These calculated values have been blurred a little, so none is exact

## β-Ga2O3 (space group C2/m), Ga vacancy paired with one In atom in place of a host Ga atom at nearest-neighbour distance
approximate HSE06 results
remark: In_Ga–v_Ga can rearrange into a lower defect; v_Ga can rearrange into a lower defect
fixed-charge binding energy for In_Ga(0) + v_Ga(-1) → In_Ga–v_Ga(-1): 0.06 eV

## monoclinic ZrO2, Ge-on-Zr substitution as a nearest neighbour of a single F atom replacing O
approximate HSE06 results
Fermi-level-dependent binding energy at mid-gap: 0.63 eV

## CaF2 (space group Fm-3m), Cd migration by the vacancy mechanism, fluorite-type, on Ca's site, paired with a vacancy of Ca, charge -2
approximate HSE06 results
migration barrier (in all three dimensions): 2.06 eV

## monoclinic HfO2, nearest-neighbor pair of a vacant oxygen site and substitutional lutetium on the hafnium sublattice
approximate HSE06 results
transition level below conduction band (0/-1): 1.58 eV

## wurtzite GaN, single Fe atom replacing Ga with As substituting for N as its nearest neighbour
approximate HSE06 results
charge-conserving binding energy for As_N(+1) + Fe_Ga(0) + h⁺ → As_N–Fe_Ga(+2): 0.54 eV

## rutile SnO2 (space group P42/mnm), In occupying one Sn site immediately neighbouring the Al_Sn substitutional defect
approximate HSE06 results
complex binding energy for total charge -2: -0.17 eV

## InGaZnO4 (space group P2/m), Ga in place of one Zn atom next to a Li atom occupying a Zn site, an ordered alloy
approximate HSE06 results
thermodynamic charge transition level (+1/0) from the valence band: 0.41 eV

## C (space group Fd-3m), single Be atom replacing C with Sn on the C sublattice as its nearest neighbour
approximate HSE06 results
E(+1/0) − E_VBM: 0.67 eV

## zinc-blende GaAs (space group F-43m), Be_Ga-Si_As complex
approximate HSE06 results
neutral binding energy: -0.43 eV

## zinc-blende GaP, Ga vacancy next to interstitial H
approximate HSE06 results
remark: v_Ga can rearrange into a lower defect
stabilization energy of the pair in v_Ga(-2) + H_i(+1) → v_Ga–H_i(-1): 2.33 eV

## rutile GeO2, N_O substitution paired with Si in place of one Ge atom
approximate HSE06 results
stabilization energy of the pair in N_O(0) + Si_Ge(0) → N_O–Si_Ge(0): -0.06 eV

## 4H-SiC, H interstitial next to an extra, interstitial H atom
approximate HSE06 results
binding energy (positive if they attract) (H_i(-1) + H_i(+1) → H_i–H_i(0)): 1.83 eV

## α-BeO, one F atom in place of a host O atom adjacent to a vacant O site
approximate HSE06 results
thermodynamic charge transition level (+3/+1) from the valence band: 3.89 eV

## A-La2O3, nearest-neighbor pair of a F atom occupying an O site and substitutional Al on the La sublattice
approximate HSE06 results
ε(+1/0) referenced to the valence band edge: 4.69 eV

## BAs, +1 state of the Ti interstitial, zinc-blende, unpaired electrons: 3
approximate r2SCAN results
remark: If the spin changes on the way, to 1 unpaired electrons, the barrier in r2SCAN could be as low as 2.75 eV; If the spin changes on the way, to 1 unpaired electrons, the barrier in HSE06 could be as low as 2.76 eV
activation energy for migration (in all three dimensions): 3.4 eV

## rhombohedral LaAlO3, N occupying one O site next to the Ca_La substitutional defect
approximate HSE06 results
transition level above valence band (+4/+3): 0.17 eV